Estimates, from a fitted model

For each compound: ML-estimated energy gap [electron volts]; ML-estimated volume per atom V₀ [Å³/atom]
ZnSb₂ = 0.62, 29.6
Cs₀.₀₄Na₃.₉₆HgP₂ = 1.47, 26.8
Zr0.9Ce0.1O2 = 3.98, 11.79
HoNiRbTe3 = 0.59, 31.1
RbNaMnS₂ = 2.74, 25.2
RbErMgTe₃ = 2.12, 34.8
K₁.₂Cs₀.₈PtCl₆ = 2.04, 27.8
MgIn₂S₃.₂Te₀.₈ = 2.39, 26.2
Ag₁.₆₂Na₀.₁₈O = 1.47, 16.09
Na₂HgI₄ (space group I4̄) = 2.95, 40.1
Sr₂Cu(ClSe)₂ = 1.44, 24.6
Bi1.99Al0.01Te3 = 0.19, 33.7
Li₂EuSbS₄ (space group I4̄2m) = 1.73, 21.1
Bi₁.₉₂As₀.₀₈Rh₄O₉ = 1.19, 12.22
Cs₀.₉Rb₀.₁LuHgTe₃ = 1.68, 36.1
AlAg₉Se₆ = 0.93, 21.7
Rb0.5Cs0.5IO4 = 3.57, 19.81
BaFe₂Ga₂O₇ = 2.63, 14.09
RbLa3CdO6 = 4.21, 17.11
Sn₀.₄Ca₀.₆Se = 1.43, 26.9
Ga₂GeTe₂.₉₅S₀.₀₅ = 0.88, 29.0
PbKS3 = 1.79, 26.9
Mg₂CuTe₃ = 1.57, 29.1
Rb₂CuH₂Cl₂ = 3.64, 22.4
Ce0.94Pr0.06ScO3 = 3.32, 13.16
Ni3Ga2O6 = 3.66, 9.93
Sn₀.₁₂Ge₀.₈₈Se = 1.06, 24.0
ZrP₂S₇ = 2.23, 24.4
BaHgSiSe₄ = 2.71, 28.9
Co₀.₇₅Zn₀.₂₅O = 2.88, 9.97
Y₂Tl₂Sb₆Te₁₀S₃ = 0.56, 30.5
KGd₃Se₅ = 1.96, 28.1